Estimates, from a fitted model

Each compound, then its ML-estimated elastic constant C44 [GPa]
Mo₃Sb₄.₁Te₂.₉ (Im3̄m, #229): 69
Co₄O: 58
Cl₂CsRb: 5.6
AlAg7P2S10: 13.7
Cs₀.₃K₀.₇Cl: 5.4
Bi₂O₄Pb: 24.7
MgNb₂Pb₃S₉: 26.7
NbTe: 85